Estimates for ideal, clean interfaces

Ru5Si3(100) [Pbam] with a Cu3Al(001) [Pmmn] overlayer | ML-predicted r²SCAN+rVV10 | ideal work of separation (W_sep): 3.91 J/m^2
FeAl3Si2(110) [Pbcn] with a Cs(110) [Im-3m] overlayer | ML-predicted r²SCAN+rVV10 | ideal work of separation (W_sep): 0.92 J/m^2
Fm-3m HoTe(100) on Pm-3m Ti3AlC(111) | ML-predicted r²SCAN+rVV10 | ideal work of separation (W_sep): 1.99 J/m^2
Ho(10-11) [P6_3/mmc] with a NbAu2(10-10) [P6/mmm] overlayer | ML-predicted r²SCAN+rVV10 | ideal work of separation (W_sep): 3.83 J/m^2